Estimates for ideal, clean interfaces

crystal & method & work of separation per unit area [J m⁻²] \\
\hline
CaMg2Bi2 (10-11) grown on SrMg2Bi2 (10-11) & estimated r2SCAN+rVV10 & 1 \\